These calculated values have been blurred a little, so none is exact

1. zinc-blende ZnSe (F-43m), In on Zn's site next to a vacancy of Zn: approximate HSE06 pairing energy ((In_Zn-V_Zn)⁰ formed from In_Zn⁺¹ + V_Zn⁻¹, energy cost of separating the pair) 0.45 eV
2. 2H-aluminum nitride, Hf_Al-Y_Al associate: approximate HSE06 acceptor ionization energy (0/−1) 5.19 eV
3. 2H-tungsten diselenide (P6_3/mmc), Cl_Se-Re_W associate: approximate HSE06 E(+2/+1) - E_VBM 0.52 eV
4. cubic diamond (carbon), Mg_C-H_i associate: approximate HSE06 (remark: at or just beyond a band edge in HSE06) E(+2/+1) - E_VBM 0.06 eV
5. monoclinic zirconium oxide (P2_1/c), Mg_Zr-N_O associate: approximate HSE06 pairing energy ((Mg_Zr-N_O)⁺² formed from Mg_Zr⁻² + N_O⁺⁴, energy cost of separating the pair) 3 eV
6. 4H-silicon carbide (P6_3mc), P_C-P_Si associate: approximate HSE06 pairing energy (neutral defects, energy cost of separating the pair) 0.78 eV
7. fcc gold (Fm-3m), diffusion of Au-site Al via Au vacancies: approximate r²SCAN migration barrier in all three dimensions 0.66 eV
8. monoclinic hafnium dioxide (P2_1/c), Sc_Hf-F_i associate: approximate HSE06 (remark: Sc_Hf–F_i can rearrange into a lower defect; F_i can rearrange into a lower defect) pairing energy ((Sc_Hf-F_i)⁻² formed from Sc_Hf⁻¹ + F_i⁻¹, energy cost of separating the pair) 0.07 eV
9. alpha-Al2O3 (R-3c), Ge on Al's site next to a vacancy of Al: approximate HSE06 (remark: Ge_Al–v_Al can rearrange into a lower defect) E(−1/−2) - E_VBM 1.84 eV
10. zinc-blende GaAs (F-43m), Cu on Ga's site next to Si on As's site: approximate HSE06 (remark: Cu_Ga–Si_As can rearrange into a lower defect) E(−2/−3) - E_VBM 1.37 eV
11. diamond cubic Si (Fd-3m), Pt on Si's site next to a vacancy of Si: approximate HSE06 pairing energy ((Pt_Si-V_Si)⁻² formed from Pt_Si⁻¹ + V_Si⁻¹, energy cost of separating the pair) 4.38 eV
12. ZnS (F-43m), Al migration by the vacancy mechanism, zinc-blende, on Zn's site, paired with a vacancy of Zn, charge -1: approximate r²SCAN migration barrier in all three dimensions 1.77 eV
13. Si3N4 (P63/m), Ge migration by the interstitial mechanism, β-phase, charge 0: approximate r²SCAN migration energy along [0 0 1] 0.09 eV
14. alpha-quartz silicon dioxide, Mg_Si-Zr_Si associate: approximate HSE06 (remark: Mg_Si–Zr_Si(0) has rearranged away from the named sites; the host may rearrange around Mg_Si–Zr_Si(0); the host may rearrange around Mg_Si(0)) pairing energy ((Mg_Si-Zr_Si)⁰ formed from Mg_Si⁰ + Zr_Si⁰, energy cost of separating the pair) 1.63 eV
15. Cu2O (Pn-3m), Cl on O's site next to interstitial H: approximate HSE06 E(+2/+1) - E_VBM 0.45 eV
16. IGZO (InGaZnO4) (P2/m), Ga_Zn-O_i associate, atomically ordered alloy: approximate HSE06 pairing energy (Fermi energy at the valence band edge, energy cost of separating the pair) -0.81 eV
17. rutile stannic oxide (P4_2/mnm), F_O-V_Sn associate: approximate HSE06 (remark: F_O–v_Sn can rearrange into a lower defect; v_Sn(-4) may not be converged; v_Sn can rearrange into a lower defect) pairing energy ((F_O-V_Sn)⁻³ formed from F_O⁺¹ + V_Sn⁻⁴, energy cost of separating the pair) 2.97 eV
18. zircon-type hafnium orthosilicate, N_O-Ti_Hf associate: approximate HSE06 E(−2/−3) - E_VBM 7.68 eV
19. HZO (HfZrO4) (Pc), N_O-N_O associate, atomically ordered alloy: approximate HSE06 pairing energy ((N_O-N_O)⁻² formed from N_O⁻¹ + N_O⁻¹, energy cost of separating the pair) -0.16 eV
20. anatase (titania), Nb_Ti-V_Ti associate: approximate HSE06 (remark: the host may rearrange around Nb_Ti–v_Ti(+2); the host may rearrange around Nb_Ti–v_Ti(+1)) E(+2/+1) - E_VBM 0.96 eV
21. A-type lanthanum(III) oxide, Ge_La-Zr_La associate: approximate HSE06 pairing energy (Fermi energy at mid-gap, energy cost of separating the pair) 0.18 eV
22. cubic indium sesquioxide, C_O-Ti_In associate: approximate HSE06 (remark: C_O–Ti_In(+7) has rearranged away from the named sites; the host may rearrange around C_O–Ti_In(+7); C_O–Ti_In(+7) may not be converged; the host may rearrange around C_O–Ti_In(+5); C_O–Ti_In(+5) may not be converged) E(+7/+5) - E_VBM 0.77 eV
23. zinc-blende SiGe (F-43m), B_Si-P_Si associate, atomically ordered alloy: approximate HSE06 (remark: B_Si–P_Si(0) can rearrange into a lower defect; B_Si(-1) can rearrange into a lower defect; P_Si(+1) can rearrange into a lower defect) pairing energy (neutral defects, energy cost of separating the pair) 1.36 eV
24. rhombohedral lanthanum aluminum oxide (R-3c), Hf_Al-V_O associate: approximate HSE06 pairing energy ((Hf_Al-V_O)⁻¹ formed from Hf_Al⁺¹ + V_O⁰ + 2 e⁻, energy cost of separating the pair) 0.81 eV
25. rock-salt tantalum monocarbide (Fm-3m), diffusion of Ta-site Si via Ta vacancies: approximate r²SCAN (remark: The lowest form has the vacancy as far from the guest as the definition allows, so they may repel, and be kept together only by the definition) migration barrier in all three dimensions 4.2 eV
26. wurtzite beryllia, F_O-F_O associate: approximate HSE06 pairing energy ((F_O-F_O)⁻² formed from F_O⁻¹ + F_O⁻¹, energy cost of separating the pair) 0.58 eV